# Predictions of a model fitted to DFT for real and hypothetical materials (not first-principles results)

We ran ML-r2SCAN on TiRh3 on 4H-SiC(0001) and found that its interface energy is 0.73 J/m².